Predictions of a model fitted to DFT for known or invented materials (not first-principles results):

Calculations on amorphous Al0.4Si0.36Ge0.24Ox with ML-DFT (r2SCAN) (remark: a learned potential made the glass) yield a dielectric constant κ (static) of 5.85.
With ML-DFT (r2SCAN), we obtain for amorphous titanium silicon oxynitride (Ti0.52Si0.48ON0.667) (remark: a learned potential made the glass) a formation energy of -2.14 eV/atom.